Machine-learning estimates for materials that may not exist (not simulated directly)

formula; space group; theory; plasma frequency [eV]
Cu1 Si2 Ti2; C2/m, #12; ML-DFT-r2SCAN; 2.85
In3 Mg4 Ru2 Zn2; P-62m, #189; ML-DFT-r2SCAN; 4.07